Learned estimates of DFT results for known or invented materials (not first-principles results).

Calculations on monoclinic potassium hafnium fluoride KHf<sub>3</sub>F<sub>6</sub> (C2/m) with ML-r2SCAN+U yield a mass per unit volume of 6.94 g/cc.

Calculations on monoclinic GdNaGe<sub>28</sub>Te<sub>6</sub>S<sub>24</sub> (Pm) with ML-DFT (r2SCAN) yield a mass per unit volume of 4.31 g/cc.